Surrogate-model predictions

According to estimated HSE06, a vacancy of Zr next to interstitial O in HfZrO4 in Pc (an ordered alloy) has a neutral binding energy of 2.2 eV.
According to ML-estimated HSE06, the 1NN complex of interstitial N with a single Cu interstitial in wurtzite GaN has a binding energy for all-neutral constituents of 2.24 eV.
According to ML-predicted HSE06, one Sc atom in place of a host Hf atom adjacent to interstitial Cr in monoclinic HfO2 in P21/c has a defect-pair binding energy for Sc_Hf(-1) + Cr_i(+4) → Sc_Hf–Cr_i(+3) of 1.44 eV.
According to surrogate HSE06, the Re-on-Mo substitution with substitutional Ti on the Mo site as its nearest neighbour in 2H-MoS2 in P63/mmc has a neutral-state association energy of 1.28 eV.
At the ML-predicted HSE06 level, a nearest-neighbor pair of a Be atom at an interstitial site and Sc substituting for Cu in cuprite (Cu2O) shows an equilibrium binding energy at the valence band's top of -1.93 eV.
At the ML-HSE06 level, As on Zr's site next to N on O's site in monoclinic ZrO2 in P21/c shows a defect-pair binding energy for As_Zr(-1) + N_O(-1) → As_Zr–N_O(-2) of 0.05 eV.
At the ML-estimated r2SCAN level, migration of interstitial Mo in CdTe in F-43m (zinc-blende, charge +2) shows a diffusion barrier of 0.85 eV.
According to surrogate r2SCAN, Nb hopping via vacancies in ZnO in P63mc (wurtzite, on Zn's site, paired with a vacancy of Zn, charge -1) has a migration barrier of 1.52 eV.
According to ML-HSE06, a complex of iron at an aluminum site and gallium in place of one aluminum atom in sapphire (Al2O3) (remark: shallow levels aren't counted) has a E(-3/-4) − E_VBM of 8.09 eV.
According to estimated HSE06, substitutional Br on the O sublattice next to Ga substituting for O in rutile GeO2 in P42/mnm has a binding energy with pair and constituents neutral of 1.98 eV.
According to surrogate HSE06, an interstitial Fe atom as a nearest neighbour of the S-on-Si substitution in diamond cubic Si in Fd-3m has an energy lowering upon pairing, S_Si(+1) + Fe_i(+1) → S_Si–Fe_i(+2) of 0.31 eV.
According to ML-predicted r2SCAN, the +1 state of vacancy-assisted Nb on Be sites (with V_Be) in BeO (wurtzite) has a hopping barrier for long-range diffusion of 2.66 eV.
According to ML-HSE06, interstitial Na beside Cu at a Ga site in zinc-blende GaP in F-43m has a charge-conserving binding energy for Cu_Ga(-1) + Na_i(+1) → Cu_Ga–Na_i(0) of 0.63 eV.
According to ML-estimated HSE06, the Sb_Ge-Mn_i pair in zinc-blende SiGe in F-43m (an ordered alloy) has an energy gain upon Sb_Ge(+1) + Mn_i(0) → Sb_Ge–Mn_i(+1) of 0.09 eV.
According to surrogate HSE06, Al on In's site next to Br on O's site in bixbyite In2O3 (remark: shallow levels aren't counted) has a ε(+3/+1) above the valence band maximum of 0.49 eV.
At the estimated HSE06 level, As on N's site next to Be on Al's site in wurtzite AlN in P63mc shows a complex binding energy for total charge +3 of 2.83 eV.
According to ML-HSE06, Zn on the Sn site next to a C_i interstitial in rutile SnO2 has a binding energy, neutral complex from neutral partners of 6.03 eV.
According to ML-estimated r2SCAN, Ni_Co bound to a nearest-neighbour Co vacancy in hcp Co has a long-range migration barrier of 0.81 eV.
At the ML-estimated HSE06 level, the Sn-on-Ge substitution paired with a single Zn atom replacing Ge at nearest-neighbour distance in alpha-Ge (remark: shallow levels aren't counted) shows a -1/-2 charge-state transition energy above the VBM of 0.18 eV.
According to ML-HSE06, the Se_Si-H_i pair in 4H-SiC in P63mc (remark: shallow levels aren't counted) has a 0/-1 ionization level above the VBM of 2.61 eV.
At the surrogate HSE06 level, the nearest-neighbour pair of the V_C defect and Ge occupying one C site in cubic diamond (C) shows a pair binding energy (Ge_C(0) + v_C(-2) → Ge_C–v_C(-2)) of 8.46 eV.
According to ML-estimated HSE06, the Cu_Si-P_Si pair in sinoite (Si2N2O) has a binding energy (positive if they attract) (Cu_Si(0) + P_Si(+1) → Cu_Si–P_Si(+1)) of 0.6 eV.
At the ML-predicted HSE06 level, the first-neighbour pair formed by Be at a site normally held by Ti and an extra O atom between lattice sites in anatase TiO2 shows a binding energy (positive if they attract) (Be_Ti(0) + O_i(+2) → Be_Ti–O_i(+2)) of 1.6 eV.
According to estimated HSE06, substitutional N on the O site in the first coordination shell of the S-on-O substitution in cubic Y2O3 (remark: shallow levels aren't counted) has a +4/+3 level relative to the VBM of 1.09 eV.